Q: What does ML-r2SCAN with HSE06 band edges give for a Rh₂Ge/Si(110) stack (remark: this method failed a lab check)?
A: The n-type Schottky barrier height is 0.62 eV.

Task: estimate the ML-r2SCAN with HSE06 band edges result for a RuGa/AlGaN₂(0001̄) stack (remark: this method failed a lab check).
Answer: n-type Schottky barrier height 2.40 eV